Surrogate-model predictions

GaAs [F-43m], migration of interstitial Ta, zinc-blende, charge +1 by surrogate r2SCAN → migration barrier 1.55 eV
C, 0 state of Co on C moving with a neighbouring V_C, diamond-cubic by surrogate r2SCAN → migration barrier 6.56 eV
theta-Al2O3, As on Al's site next to interstitial K by estimated HSE06 → binding energy (positive if they attract) (As_Al(0) + K_i(+1) → As_Al–K_i(+1)) 0.29 eV
anatase TiO2, nearest-neighbour configuration of Cu substituting for Ti and Y substituting for Ti by ML-HSE06 → energy gain upon Cu_Ti(0) + Y_Ti(0) → Cu_Ti–Y_Ti(0) 0.77 eV